crystal  space group  method  E_onset (direct absorption, α = 10/μm) [eV]
monoclinic lithium calcium magnesium oxide LiCa2MgO8  P21/c, No. 14  ML-r²SCAN+U shifted to the HSE06 gap  4.3
rhombohedral Cs2TlSbF6  R3, No. 146  ML-r²SCAN shifted to the HSE06 gap + spin-orbit coupling  5.1